Estimates, from a fitted model

Columns: ML-estimated energy gap [electronvolts]; ML-estimated Debye temperature [K]; ML-estimated heat conductivity [W m⁻¹ K⁻¹]; ML-estimated linear thermal expansion coefficient [10⁻⁶/K]; ML-estimated formation energy [eV/atom]
Cs2SnBr5Cl, 3.20 116 0.52 39.9 -1.5
PbTe₀.₄₇₅O₀.₀₂₅Se₀.₃₅S₀.₁₅, 0.35 167 0.89 20.2 -0.43
Ho₀.₉₇Er₀.₀₃SmS₃, 2.14 281 1.24 11.4 -2.3
MgTe₀.₂S₀.₈, 3.85 322 4.34 6.1 -1.6
Al₂BiSe₄, 1.62 199 1.05 14.2 -0.8
Rb₂SbSe₈, 1.70 153 0.498 28.2 -0.51
BeRb₂C₄O₈, 4.54 320 1.77 23.4 -1.8
Na₂Si₂Zn₃S₈, 3.72 294 1.59 13.6 -1.1
Ba₂As₀.₃Bi₁.₇Se₅, 0.96 187 0.50 16.7 -1.2
Mn₇SbPO₁₂, 3.47 448 2.77 9.8 -2.1
Li₀.₃Y₀.₃Ho₁.₇O₂.₉₂, 5.73 395 2.21 9.9 -3.7
In₁.₈Sc₀.₂O₃, 3.70 434 6.0 9.1 -2.1
ZnSbPO, 0.99 259 3.95 12.1 -0.79
B₄Si, 1.90 1081 46.4 4.5 -0.05
Na₂Si₂Pb₂O₇, 4.19 322 1.66 13.9 -2.3
NaBaSeF, 3.84 255 1.96 24.0 -2.7
CeMoN3, 0.98 452 7.5 9.3 -1.1
ZnTbRbSe₃, 2.46 191 1.13 19.8 -1.6
Na₂CsAs, 0.70 174 0.87 34.3 -0.50
Tb2EuO4, 2.34 363 2.34 9.5 -3.7
Te₀.₇Se₀.₃, 0.71 154 1.39 26.1 -0.03
FeBiS₃O₉, 2.61 315 1.72 12.7 -1.4
Sc₀.₉₅Tl₀.₀₅GaZnO₄, 4.30 538 8.9 6.9 -2.7
Ga₃AgSb₂Te₂, 0.59 221 2.20 8.1 -0.27
Cu₃Lu₂Cs₃S₇, 2.13 214 1.08 21.9 -1.4
CaCd₁.₆Zn₀.₄P₂, 1.60 325 2.83 14.1 -0.72
PHg₂Cl₂, 2.47 141 0.71 26.9 -0.58
Sr₃Sb₈Se₃Cl, 0.86 198 0.81 19.0 -0.9
Zn₀.₀₉Mg₀.₉₁Se, 4.02 338 2.33 16.3 -1.5
CoZr₂CsO₆ (I4₁/acd, no. 142), 2.26 405 2.27 8.2 -2.9
Dy₂K₂Si₃O₁₀, 6.35 443 2.35 10.7 -3.3
BiV₉Sr₃O₂₇, 2.24 353 1.67 8.5 -2.5